Surrogate-model predictions

With estimated HSE06, we obtain for In substituting for Si directly beside an empty N lattice site in orthorhombic Si2N2O a binding energy (attraction positive) for In_Si(-1) + v_N(0) → In_Si–v_N(-1) of 1.55 eV.
With surrogate HSE06, we obtain for the Na_i defect and an interstitial Mn atom side by side in diamond cubic Si a binding energy (positive if they attract) (Mn_i(0) + Na_i(+1) → Mn_i–Na_i(+1)) of 0.26 eV.